Surrogate-model predictions for materials that may not exist.

Ti$_\text{Nb}$ in monoclinic Sr$_{2}$NbN$_{3}$ (C2/c) was studied in ML-r2SCAN with HSE06 band edges (remark: further charges may be stable), where its transition level above valence band (+1/0) equals 0.49 eV.

Within ML-r2SCAN with HSE06 band edges, Br$_\text{O}$ in orthorhombic WO$_{3}$ (Pbcn) (under the most favorable growth conditions for the defect) (remark: further charges may be stable) is found to have a formation energy with Fermi level in mid gap of 0.02 eV.

a-(Al$_{2}$O$_{3}$)$_{0.326}$(MgO)$_{0.397}$(Y$_{2}$O$_{3}$)$_{0.092}$(SiO$_{2}$)$_{0.184}$ was studied in ML-DFT-r2SCAN (remark: a learned potential made the glass), where its static dielectric constant equals 9.5.

Ag2ScInSe4 (I-4) was studied in ML-r2SCAN+rVV10, where its shear modulus equals 8.5 GPa.